Formula; Space group; Case; Method; Result
Y12Fe6Ge; Im-3; (111) surface; ML-BEEF-vdW, on RPBE's structures; energy of adsorption Ead of hydrogen at the BEEF-vdW level -0.89 eV
Pt₃Pb(111); Pm3̄m, no. 221; -; ML-r²SCAN; r²SCAN ΔE_ads(H) -0.82 eV